Surrogate-model predictions

Within surrogate r2SCAN+rVV10, Cmcm VB(010) on Pm-3m ThTe(110) is found to have a work of separation of 2.73 J/m2. Within surrogate r2SCAN+rVV10, hexagonal LaZn$_5$(10-10)/trigonal Sc$_2$C(01-11) is found to have a work of separation of 2.51 J/m2. Within surrogate r2SCAN+rVV10, trigonal MgCl$_2$(0001)/chalcopyrite CuAlTe$_2$(001) is found to have a work of separation of 0.11 J/m2. P6/mmm MgB2(10-11) on F-43m BN(110) was studied in surrogate r2SCAN+rVV10 (remark: this method failed a lab check: work of separation), where its work of separation equals 1.14 J/m2. Within surrogate r2SCAN+rVV10, trigonal HfTe$_2$(0001)/rhombohedral CrI$_3$(0001) (remark: this method failed a lab check: work of separation) is found to have a work of separation of 0.28 J/m2. Within surrogate r2SCAN+rVV10, hexagonal AuSn(0001)/trigonal HfSe$_2$(0001) (remark: this method failed a lab check: work of separation) is found to have a work of separation of 0.55 J/m2. Within surrogate r2SCAN+rVV10, Fd-3m MgCu2(110) on P-3m1 MgBr2(0001) (remark: this method failed a lab check: work of separation) is found to have a work of separation of 0.38 J/m2. Within surrogate r2SCAN+rVV10, Fd-3m LaRh2(100) on P21/c La2Si2O7(011) (remark: this method failed a lab check: work of separation) is found to have a work of separation of 2.03 J/m2. Within surrogate r2SCAN+rVV10, tetragonal Ba$_2$Nb$_5$O$_9$(001)/cubic PmPo(100) is found to have a work of separation of 1.19 J/m2. Within surrogate r2SCAN+rVV10, orthorhombic ZrSi(001)/C15 YNi$_2$(100) is found to have a work of separation of 3.06 J/m2. Chevrel-phase Mo$_3$Te$_4$(01-12)/monoclinic Nb$_2$Se$_3$(10-1) was studied in surrogate r2SCAN+rVV10, where its work of separation equals 0.46 J/m2. cubic NaBr(100)/tetragonal CdSnAs$_2$(100) was studied in surrogate r2SCAN+rVV10, where its work of separation equals 0.19 J/m2.